Machine-learning estimates, not calculations

compound	functional	ideal work of separation [J m-2]
cubic hafnium dodecaboride (111)/hexagonal Ta₅N₆(0001) stack	ML-predicted r2SCAN+rVV10	4.24
cubic ZrRh₃(111)/cubic LaMg(100) stack	ML-predicted r2SCAN+rVV10	3.3